These calculated values have been blurred a little, so none is exact.

Based on approximate HSE06, the energy at an interstitial site in the interface with respect to the main interfacial site for O as an interstitial at the interface of Si0.75Ge0.25 on Si(110) (1.19×10¹⁴ per cm²) (remark: the alloy is an ordered stand-in) is estimated at about 0.03 eV.
Method: approximate HSE06; property: pair binding energy (positive means attraction) for As_Ga[2+] + Vac_Ga[-] → (As_Ga–Vac_Ga)[+]; structure: an As–vacancy defect pair (As_Ga–Vac_Ga) in cubic GaAs (remark: As_Ga–v_Ga(+1) can rearrange into a lower defect; As_Ga–v_Ga can rearrange into a lower defect; v_Ga can rearrange into a lower defect); value: 0.9 eV.
The short answer is that the approximate HSE06 E_m along [0 0 1] for Ti diffusing interstitially in Ga₂O₃ (C2/m, β-phase, 4+ charge state) is 0.92 eV.
The pair binding energy (positive means attraction) for neutral defects obtained with approximate HSE06 for a B–O defect pair (B_Si–Oᵢ) in beta-Si₃N₄ (P6₃/m) (remark: B_Si–O_i(0) can rearrange into a lower defect; B_Si–O_i can rearrange into a lower defect) is about 1.14 eV.
According to approximate r2SCAN, the E_seg at the most stable site for Ir-doped Ni at 900 K equals about -0.90 eV.
Approximate r2SCAN puts the interface segregation energy with respect to a bulk-like site in GaAs for O in place of As at the interface of In0.25Ga0.75As on GaAs(001) (1.56×10¹⁴ per cm²) at -0.32 eV.
